HfN(100) (Fm-3m) on a RuIn₃(100) (P4₂/mnm) substrate; ML-r²SCAN+rVV10 with HSE06 band edges (remark: this method failed a lab check); n-type barrier height 0.3 eV
TaSe₃(001) (P2₁/m) on a BaSnO₃(110) (Pm-3m) substrate, coincidence cell 3; ML-r²SCAN+rVV10 with HSE06 band edges (remark: this method failed a lab check); n-type barrier height -0.2 eV
R-3m Sb(0001) on Cmcm SnSe(010); ML-r²SCAN+rVV10 with HSE06 band edges (remark: this method failed a lab check); n-type barrier height 0.2 eV
In(110) (I4/mmm) on a RbCaF₃(100) (Pm-3m) substrate, coincidence cell 3; ML-r²SCAN+rVV10 with HSE06 band edges (remark: this method failed a lab check); n-type barrier height 3.2 eV
P6/mmm YGa2(0001) on R3m Sb2TeSe2(0001); ML-r²SCAN+rVV10 with HSE06 band edges (remark: this method failed a lab check); n-type barrier height -0.3 eV
CrB₄(001) (Pnnm) on a LaOCl(001) (P4/nmm) substrate; ML-r²SCAN+rVV10 with HSE06 band edges (remark: this method failed a lab check); n-type barrier height 1.9 eV
V₂AlC(0001) (P6₃/mmc) on an AlGa₃N₄(010) (Cm) [wurtzite (11-20)] substrate; ML-r²SCAN+rVV10 with HSE06 band edges (remark: this method failed a lab check); n-type barrier height 1.0 eV
La(110) (Fm-3m) on a LiO(11-20) (P6₃/mmc) substrate, coincidence cell 3; ML-r²SCAN+rVV10 with HSE06 band edges (remark: this method failed a lab check); n-type barrier height 1.0 eV
SrTl(100) (Pm-3m) on a Si₂N₂O(100) (Cmc2₁) substrate; ML-r²SCAN+rVV10 with HSE06 band edges (remark: this method failed a lab check); n-type barrier height 2.9 eV
Fm-3m Yb(110) on Pm-3m KZnF3(100), fit 2; ML-r²SCAN+rVV10 with HSE06 band edges (remark: this method failed a lab check); n-type barrier height 0.6 eV
ScS(100) (Fm-3m) on an Ag₂BaGeS₄(110) (I-42m) substrate; ML-r²SCAN+rVV10 with HSE06 band edges (remark: this method failed a lab check); n-type barrier height 0.2 eV
MnPd(101) (P4/mmm) on a GeAsSe(001) (Pnna) substrate; ML-r²SCAN+rVV10 with HSE06 band edges (remark: this method failed a lab check); n-type barrier height 0.9 eV